Estimates, from a fitted model

For each compound: ML-estimated lattice constant a [Å]; ML-estimated volume per atom V₀ [Å³]; ML-estimated Debye temperature Θ_D [K]
KHoO2 [R-3m, #166] is 3.45, 15.92, 400
EuSrGa4 [P6/mmm, #191] is 4.62, 24.4, 259
CuTi0.99Co1.01S4 [Fd-3m, #227] is 9.7, 16.99, 356
K3NiO8 [I-42m] is 7.8, 14.62, 307
NbCr2P0.48S0.52 [P63/mmc] is 5.33, 13.33, 461
Mg0.2Ce0.8Pt3 [P6_3/mmc, #194] is 5.03, 17.51, 233
Ba3Au2Ge3 [P63/mmc] is 5.42, 28.6, 198
CsTa3S2O12 [P-3m1, #164] is 5.23, 15.26, 308
NdFe4N12 [Im-3, #204] is 7.7, 11.02, 518
SbF5 [P6_3/mmc, #194] is 6.07, 15.18, 222
K2CoO2F [Fm-3m, #225] is 5.18, 16.54, 317
SnPO3 [Pm-3m, #221] is 5.84, 15.97, 261
Mn2.45Re0.5Ga [P6_3/mmc, #194] is 5.80, 13.59, 362
Rh0.87Ir0.13Te2 [P-3m1] is 4.39, 23.0, 217
Cr0.75SnBi2.25F0.93O0.04 [Pm-3m] is 5.02, 24.5, 141
Sr6Na2Cr2Ru2O17 [P6_3/mmc, #194] is 5.94, 13.45, 380
GePdPtCuAu [Fm-3m, #225] is 6.06, 14.77, 217
Fe0.62Mn0.38Sb2S4 [P4_2/mbc, #135] is 7.8, 22.3, 231
RuS1.84Se0.06 [Pa-3, #205] is 5.84, 14.78, 534
Pr2Cd2Se2O3 [I4/mmm, #139] is 4.12, 19.51, 253
MnP2 [P43212] is 5.47, 13.52, 678
NaSr4(CN2)3 [Im-3m, #229] is 9.3, 16.43, 347
MnBCo3 [Pm-3m, #221] is 6.02, 10.16, 436
Li2ZnV2O7 [P-42_1m, #113] is 7.9, 12.30, 436
RuPd [P6_3/mmc, #194] is 2.72, 14.10, 402
Nb2As0.14S0.86C [P6_3/mmc, #194] is 3.33, 13.78, 468
VBiRu [F-43m, #216] is 6.25, 18.95, 236
La2Mn3Ag9Sb7 [P-6, #174] is 9.8, 22.3, 188
Re7Y3 [P6_3/mmc, #194] is 5.72, 18.43, 248
Sr3YFe3O9 [P6_3cm, #185] is 5.85, 13.44, 445
Ti4.2576Fe0.7514Ge2.74Al0.251 [P63/mcm] is 7.5, 15.48, 451
Ru1.023Ge0.3P0.7 [P6_3/mmc, #194] is 5.55, 13.42, 396